Estimated by a model fitted to DFT

Calculations on Mn substituting for Al paired with a H_i interstitial in wurtzite AlN with estimated HSE06 (remark: shallow levels aren't counted) yield a +1/0 ionization level above the VBM of 1.53 eV.

With estimated HSE06, we obtain for a single Li interstitial and a single Ga atom replacing C on neighbouring sites in 4H-SiC in P63mc a complex binding energy, Ga_C(+1) + Li_i(+1) → Ga_C–Li_i(+2) of 0.24 eV.

Calculations on a vacancy of O next to interstitial C in θ-Al2O3 with estimated HSE06 (remark: shallow levels aren't counted) yield a +3/+2 ionization level above the VBM of 0.99 eV.

With ML-r2SCAN, we obtain for the +4 state of Mn on interstitial sites in Ga2O3 in C2/m (β-phase) a migration barrier of 1.19 eV.

Calculations on a La atom occupying a Ga site next to an extra, interstitial C atom in zinc-blende GaAs in F-43m with surrogate HSE06 yield a complex binding energy, La_Ga(0) + C_i(0) → La_Ga–C_i(0) of 0.43 eV.

Calculations on the Mo_Ga-H_i pair in wurtzite GaN in P63mc with estimated HSE06 (remark: shallow levels aren't counted) yield a +3/+2 level below the conduction band minimum of 2.37 eV.

Calculations on the 1NN complex of In substituting for Si with Be at a site normally held by Si in diamond cubic Si in Fd-3m with estimated HSE06 (remark: shallow levels aren't counted) yield a -1/-2 thermodynamic level (from VBM) of 0.58 eV.

With ML-estimated HSE06, we obtain for Nb on Hf's site next to Nb on Hf's site in baddeleyite-type HfO2 (remark: shallow levels aren't counted) a 0/-1 level, VBM-referenced of 4.45 eV.

Calculations on a single K interstitial and the K-on-Zr substitution side by side in monoclinic ZrO2 with ML-HSE06 yield a binding energy with the Fermi level at mid-gap of 1.02 eV.

With ML-predicted HSE06, we obtain for the Cu_Si-Ga_Si pair in α-quartz SiO2 in P3221 a binding energy of the complex formed via Cu_Si(-2) + Ga_Si(-1) → Cu_Si–Ga_Si(-3) of -1.32 eV.

With ML-HSE06, we obtain for the first-neighbour pair formed by Ga at a site normally held by Sc and Se occupying one O site in C-type Sc2O3 a binding energy (positive if they attract) (Ga_Sc(-2) + Se_O(0) → Ga_Sc–Se_O(-2)) of 0.96 eV.

With ML-estimated HSE06, we obtain for zinc replacing a germanium atom paired with a hydrogen interstitial in diamond-cubic Ge in Fd-3m an association energy for Zn_Ge(-2) + H_i(+1) → Zn_Ge–H_i(-1) of 1.1 eV.